Surrogate-model predictions for real and hypothetical materials (not calculations):

IrPd gate on a-SiO₂; ML-DFT-r2SCAN (remark: a learned potential made the glass; this method failed a lab check); effective metal work function 4.65 eV
Zr3In on amorphous Al2O3 with 4.5 O/nm² between them; ML-DFT-r2SCAN (remark: a learned potential made the glass; this method failed a lab check); effective metal work function 3.77 eV
largely disordered NiSr gate on a-HfO₂, with 7 O/nm² at the interface; ML-DFT-r2SCAN (remark: a learned potential made the glass; this method failed a lab check); effective metal work function 3.47 eV
W₃Zr gate on a-SiO₂; ML-DFT-r2SCAN (remark: a learned potential made the glass; this method failed a lab check); effective metal work function 3.86 eV
ScTi gate on a-HfO₂; ML-DFT-r2SCAN (remark: a learned potential made the glass; this method failed a lab check); effective metal work function 3.38 eV
crystalline PtTa on amorphous ZrO2 with 2 O/nm² between them; ML-DFT-r2SCAN (remark: a learned potential made the glass; this method failed a lab check); effective metal work function 4.14 eV
Zr₃Mg gate on a-HfO₂; ML-DFT-r2SCAN (remark: a learned potential made the glass; this method failed a lab check); effective metal work function 3.38 eV
crystalline TaZr gate on a-HfSiO₄, with 4.5 O/nm² at the interface; ML-DFT-r2SCAN (remark: a learned potential made the glass; this method failed a lab check); effective metal work function 4.00 eV
Mn₃Co gate on a-ZrO₂; ML-DFT-r2SCAN (remark: a learned potential made the glass; this method failed a lab check); effective metal work function 4.26 eV
BaAu gate on a-HfO₂; ML-DFT-r2SCAN (remark: a learned potential made the glass; this method failed a lab check); effective metal work function 3.30 eV
crystalline Ti3WC4 on amorphous SiO2; ML-DFT-r2SCAN (remark: a learned potential made the glass; this method failed a lab check); effective metal work function 4.07 eV
Ti₃Cd gate on a-ZrO₂, with 7 O/nm² at the interface; ML-DFT-r2SCAN (remark: a learned potential made the glass; this method failed a lab check); effective metal work function 3.66 eV
HfPb gate on a-HfO₂; ML-DFT-r2SCAN (remark: a learned potential made the glass; this method failed a lab check); effective metal work function 3.62 eV
Rh₃Ni gate on a-Al₂O₃; ML-DFT-r2SCAN (remark: a learned potential made the glass; this method failed a lab check); effective metal work function 4.79 eV
crystalline NbVC₂ gate on a-Al₂O₃, with 7 O/nm² at the interface; ML-DFT-r2SCAN (remark: a learned potential made the glass; this method failed a lab check); effective metal work function 4.70 eV
Zr₃Ca gate on a-ZrO₂, with 4.5 O/nm² at the interface; ML-DFT-r2SCAN (remark: a learned potential made the glass; this method failed a lab check); effective metal work function 3.51 eV